Surrogate-model predictions

rutile germanium(IV) oxide, complex formed by a Te-on-O substitution and a Te-on-O substitution / ML-predicted hybrid DFT (HSE06) / binding energy (positive if they attract) (Te_O(0) + Te_O(0) → Te_O–Te_O(0)) 0.41 eV
monoclinic hafnium zirconate (#7), complex formed by a C-on-O substitution and a Mn interstitial, atomically ordered alloy / ML-estimated hybrid DFT (HSE06) / binding energy (positive if they attract) (between neutral defects) 2.65 eV
2H-aluminium nitride, complex formed by a C-on-N substitution and a Li interstitial / ML-hybrid DFT (HSE06) / binding energy (positive if they attract) (C_N(-1) + Li_i(+1) → C_N–Li_i(0)) 0.98 eV
InGaZnO4 (P2/m), Ga on O's site next to P on Zn's site, an ordered alloy / surrogate hybrid DFT (HSE06) / binding energy (positive if they attract) (between neutral defects) 2.84 eV